Surrogate-model predictions

Within estimated hybrid DFT (HSE06), a substitutional Al impurity complexed with an interstitial Mn atom (Al_{Si}–Mn_{i}) in elemental silicon (Si) is found to have a binding energy E_b for Al_{Si}^{1-} + Mn_{i}^{1+} -> (Al_{Si}-Mn_{i})^{0} (positive means attraction) of 0.73 eV.
Within ML-hybrid DFT (HSE06), N on the As site complexed with Nb on the B site (N_{As}–Nb_{B}) in cubic boron monoarsenide (space group F-43m) is found to have a binding energy E_b for N_{As}^{0} + Nb_{B}^{2+} -> (N_{As}-Nb_{B})^{2+} (positive means attraction) of 0.85 eV.
Within ML-predicted hybrid DFT (HSE06), an interstitial Be atom complexed with an O self-interstitial (Be_{i}–O_{i}) in baddeleyite-type hafnium dioxide is found to have a binding energy E_b for Be_{i}^{0} + O_{i}^{2-} -> (Be_{i}-O_{i})^{2-} (positive means attraction) of 0.43 eV.
A substitutional Te impurity complexed with an interstitial Cu atom (Te_{Ge}–Cu_{i}) in germanium (Ge) was studied in surrogate hybrid DFT (HSE06), where its binding energy E_b for Te_{Ge}^{2+} + Cu_{i}^{1+} + 2 e⁻ -> (Te_{Ge}-Cu_{i})^{1+} (positive means attraction) equals 0.01 eV.
Mo on the Si site complexed with P on the Si site (Mo_{Si}–P_{Si}) in disilicon dinitride oxide (Si2N2O) (space group Cmc2_1) was studied in estimated hybrid DFT (HSE06), where its binding energy E_b for Mo_{Si}^{1-} + P_{Si}^{1-} -> (Mo_{Si}-P_{Si})^{2-} (positive means attraction) equals 0.28 eV.
Within surrogate hybrid DFT (HSE06), Sb on the W site complexed with Si on the W site (Sb_{W}–Si_{W}) in 2H-tungsten(IV) selenide (space group P6_3/mmc) is found to have a binding energy E_b for neutral pair from neutral constituents (positive means attraction) of 0.16 eV.
In on Zr's site next to W on Zr's site in monoclinic ZrO2 (space group P21/c) was studied in surrogate hybrid DFT (HSE06), where its binding energy E_b for neutral pair from neutral constituents (positive means attraction) equals 3.26 eV.
A N-site vacancy complexed with an interstitial Co atom (V_{N}–Co_{i}) in gallium mononitride (GaN) was studied in estimated hybrid DFT (HSE06), where its binding energy E_b for neutral pair from neutral constituents (positive means attraction) equals 2.09 eV.
Within ML-hybrid DFT (HSE06), Br on the O site complexed with Ca on the Ti site (Br_{O}–Ca_{Ti}) in anatase titanium(IV) oxide (space group I4_1/amd) is found to have a binding energy E_b for Fermi level at the host's own trapped hole's level (positive means attraction) of 0.23 eV.
Within ML-predicted hybrid DFT (HSE06), Al on the Zr site complexed with Na on the Hf site (Al_{Zr}–Na_{Hf}) in ordered Hf0.5Zr0.5O2 (space group Pc) (modeled as an ordered alloy) is found to have a binding energy E_b for Fermi energy at the conduction band edge (positive means attraction) of -0.12 eV.
Na on the La site complexed with an interstitial C atom (Na_{La}–C_{i}) in hexagonal lanthanum(III) oxide (space group P-3m1) was studied in surrogate hybrid DFT (HSE06), where its binding energy E_b for Na_{La}^{2-} + C_{i}^{4+} -> (Na_{La}-C_{i})^{2+} (positive means attraction) equals 2.34 eV.
Within estimated hybrid DFT (HSE06), As on N's site next to C on Al's site in wurtzite AlN (space group P63mc) is found to have a binding energy E_b for As_{N}^{0} + C_{Al}^{1-} -> (As_{N}-C_{Al})^{1-} (positive means attraction) of 2.37 eV.
Within estimated hybrid DFT (HSE06), Mg on the Y site complexed with an Y-site vacancy (Mg_{Y}–V_{Y}) in cubic yttrium(III) oxide (space group Ia-3) is found to have a binding energy E_b for Mg_{Y}^{1-} + V_{Y}^{3-} -> (Mg_{Y}-V_{Y})^{4-} (positive means attraction) of -0.6 eV.
O on As's site next to interstitial vanadium (V, which isn't a vacancy) in zinc-blende GaAs (space group F-43m) was studied in ML-predicted hybrid DFT (HSE06), where its binding energy E_b for O_{As}^{1+} + vanadium_{i}^{1+} -> (O_{As}-vanadium_{i})^{2+} (positive means attraction) equals 0.34 eV.
A vacancy of S next to interstitial Fe in 2H-MoS2 (space group P63/mmc) was studied in surrogate hybrid DFT (HSE06), where its binding energy E_b for neutral pair from neutral constituents (positive means attraction) equals 2.59 eV.
Within ML-hybrid DFT (HSE06), Hf on the Si site complexed with an interstitial N atom (Hf_{Si}–N_{i}) in α-quartz silicon(IV) oxide (space group P3_221) is found to have a binding energy E_b for neutral pair from neutral constituents (positive means attraction) of 0.42 eV.
Within ML-hybrid DFT (HSE06), O on the P site complexed with an interstitial Li atom (O_{P}–Li_{i}) in indium monophosphide (InP) is found to have a binding energy E_b for O_{P}^{0} + Li_{i}^{1+} -> (O_{P}-Li_{i})^{1+} (positive means attraction) of 0.2 eV.
An interstitial Fe atom complexed with a Zn self-interstitial (Fe_{i}–Zn_{i}) in zinc monoxide (ZnO) was studied in ML-estimated hybrid DFT (HSE06), where its binding energy E_b for Fe_{i}^{2+} + Zn_{i}^{2+} -> (Fe_{i}-Zn_{i})^{4+} (positive means attraction) equals -1.37 eV.
Within surrogate hybrid DFT (HSE06), F on the As site complexed with Mg on the In site (F_{As}–Mg_{In}) in CuAu-I ordered In0.5Ga0.5As (modeled as an ordered alloy) is found to have a binding energy E_b for F_{As}^{2+} + Mg_{In}^{1-} -> (F_{As}-Mg_{In})^{1+} (positive means attraction) of 1.14 eV.
Within surrogate hybrid DFT (HSE06), S on the N site complexed with Zr on the B site (S_{N}–Zr_{B}) in zinc-blende boron nitride is found to have a binding energy E_b for S_{N}^{1+} + Zr_{B}^{1+} -> (S_{N}-Zr_{B})^{2+} (positive means attraction) of -1.21 eV.
Ti on the Ca site complexed with an interstitial Be atom (Ti_{Ca}–Be_{i}) in fluorite calcium difluoride was studied in surrogate hybrid DFT (HSE06), where its binding energy E_b for Ti_{Ca}^{0} + Be_{i}^{1+} -> (Ti_{Ca}-Be_{i})^{1+} (positive means attraction) equals 1.09 eV.
Within ML-estimated hybrid DFT (HSE06), an interstitial C atom complexed with an interstitial vanadium atom in β-trisilicon tetranitride is found to have a binding energy E_b for C_{i}^{1-} + vanadium_{i}^{0} -> (C_{i}-vanadium_{i})^{1-} (positive means attraction) of 3.14 eV.
Within ML-hybrid DFT (HSE06), Cl on the C site complexed with Sc on the Si site (Cl_{C}–Sc_{Si}) in 4H-carborundum is found to have a binding energy E_b for Cl_{C}^{2+} + Sc_{Si}^{1-} -> (Cl_{C}-Sc_{Si})^{1+} (positive means attraction) of 1.81 eV.
Within surrogate hybrid DFT (HSE06), Ag on the Zn site complexed with a Zn-site vacancy (Ag_{Zn}–V_{Zn}) in zinc monoselenide (ZnSe) is found to have a binding energy E_b for Ag_{Zn}^{1-} + V_{Zn}^{2-} -> (Ag_{Zn}-V_{Zn})^{3-} (positive means attraction) of -0.61 eV.